Al₀.₃₁₂₅Ga₀.₆₈₇₅As₀.₉₃₇₅Sb₀.₀₆₂₅/In₀.₃₁₂₅Al₀.₆₂₅Ga₀.₀₆₂₅As interface, strained to Zn₀.₇₅Cd₀.₂₅Se (110) by ML-HSE06 with spin–orbit coupling (remark: this method failed a lab check) → electron barrier from the first layer into the second 0.2 eV
glassy titanium magnesium oxide (Ti₀.₆₄Mg₀.₃₆O₁.₆₄) by ML-r2SCAN+rVV10 (remark: a learned potential made the glass) → formation energy -3.2 eV/atom
Cu2MgSiTe2S2 (C2) by ML-HSE06 with spin-orbit coupling → predicted band gap 2.1 eV
glassy Se-Si-Ge (15 at.% Si and 15 at.% Ge, balance Se) by ML-r2SCAN+D3 (remark: a learned potential made the glass) → formation energy -0.3 eV/atom
AgGa₅ (P4/mmm) by ML-r²SCAN → predicted band gap 0.0 eV
YGa7Si8 (F-43m) by ML-r2SCANh → static dielectric constant 18
SrTi₀.₅Zr₀.₅O₃/PbGe₀.₅Zr₀.₅O₃ interface, strained to AgSbO₃ (001) by an ML model of a dielectric-dependent hybrid with spin–orbit coupling (remark: this method failed a lab check) → electron barrier from the first layer into the second -0.4 eV
In₀.₅Al₀.₃₁₂₅Ga₀.₁₈₇₅As/In₀.₂₅Al₀.₆₈₇₅Ga₀.₀₆₂₅As interface, strained to InP (001) by ML-HSE06 with spin–orbit coupling (remark: this method failed a lab check) → electron barrier from the first layer into the second 0.5 eV
glassy Te-Sb (16 at.% Sb, balance Te) by ML-r2SCAN+D3 (remark: a learned potential made the glass) → formation energy 0.1 eV/atom
crystalline Be₃ScN₄/a-HfO₂ interface by ML-r²SCAN (remark: a learned potential made the glass; this method failed a lab check) → effective work function 3.8 eV
C7H5I2O2Re (C2/c) by ML-r2SCAN+rVV10 → hole mass 6 m_e
MgTaO₂ (P6₃/mmc), O monovacancy by ML-r2SCAN with HSE06 band edges (remark: further charges may be stable) → transition level above valence band (0/-1) 1.5 eV
bcc Na(111)/rhombohedral MgAl₂Se₄(0001) by ML-r2SCAN+rVV10 with HSE06 band edges (remark: this method failed a lab check) → electron barrier -0.1 eV
Cmce P(010) on P63/mmc Sc2O2S(0001) by ML-r2SCAN+rVV10 with HSE06 band edges → valence offset (film less substrate) 1.3 eV
InSe(0001) [P-6m2] with a rhombohedral PdCoO₂(0001) overlayer by ML-r2SCAN+rVV10 (remark: this method failed a lab check) → work of separation 1.9 J/m²
Zr4PdZn (P4/mmm) by ML-r²SCAN → plasma frequency 3.6 eV
U₃GaBe (Pbam) by ML-r²SCAN → shear modulus 58 GPa
tetragonal TiAl(101)/trigonal MgBr₂(0001) by ML-r2SCAN+rVV10 with HSE06 band edges (remark: this method failed a lab check) → electron barrier 1.3 eV
Pd(110) contact to ML PbI₂ by ML-r2SCAN+rVV10 → unrelaxed work of separation 1.5 J/m²
Pd₈Ni₂Se (Immm) by ML-HSE06 → predicted band gap 0.0 eV
ordered Ho₃Ga₃Sb₃.₅P₀.₅ (I-43d) by ML-r²SCAN (remark: without LO-TO splitting) → highest zone-center phonon 256 cm-1
CaY₃Ir (10-1) surface (P2₁/m) by ML-r²SCAN → work function 2.8 eV
CaTiO3 (P-1), (010) surface, from the bulk band edges by ML-HSE06 → ionization potential 6.7 eV
cubic BeS(110)/cubic HfO₂(110) junction by ML-r2SCAN+rVV10 with HSE06 band edges → valence offset (film less substrate) 1.9 eV
C₁₄H₁₉NO (Pc), O monovacancy by ML-DD-RSH-CAM (remark: further charges may be stable) → transition level above valence band (+1/0) 2.4 eV
Zn8GeSi7Sb4As12 (P1) by ML-r²SCAN (remark: without LO-TO splitting) → highest zone-center phonon 404 cm-1
BaLaScZrO₆ (C2/m) by ML-r²SCAN → predicted band gap 4.0 eV
Ba3In2As4 (Pnma) by ML-HSEsol → static dielectric constant 20
Cs₂HfOS₂ (Cmcm) by ML-HSE06 → predicted band gap 3.8 eV
ruthenium metal (P6₃/mmc), dilute-limit As incorporation by ML-r²SCAN → heat of solution from its element 0.7 eV
glassy hafnium magnesium titanium oxide (Hf₀.₆₇Mg₀.₁₈Ti₀.₁₅O₁.₈₂) by ML-r²SCAN (remark: a learned potential made the glass) → static dielectric constant 19
Li₃BiO₃ (10-11) surface (R-3) by ML-r²SCAN → surface energy 0.4 J/m2